ML estimates for real and hypothetical materials (not calculations).

La₆In₁₉Sn₁₇Pt₁₂ [P-4m2] / ML-DFT (r2SCAN) / predicted Eg 0.00 eV
Cu2Ge3O8 [P-1] / ML-r²SCAN+U / predicted Eg 2.28 eV
CoBiSb₂ [Immm] / ML-r²SCAN+rVV10 / predicted Eg 0.00 eV
Na₂NiMn₂O₆ [Cmce] / ML-r²SCAN+U / predicted Eg 2.02 eV